Calculated results with some random noise added

α-Al2O3, empty O lattice site and a single Hf atom replacing Al side by side by approximate HSE06 → binding energy of the +1 complex 0.38 eV